These calculated values have been blurred a little, so none is exact

We ran approximate HSE on S_O-Ta_Hf in monoclinic hafnia (remark: some electrons of S_O–Ta_Hf(-2) may be the host's own; a level of S_O–Ta_Hf may be missing) and found that its complex binding energy for n-type limit, E_F = E_c (positive means attraction) is 0.58 eV.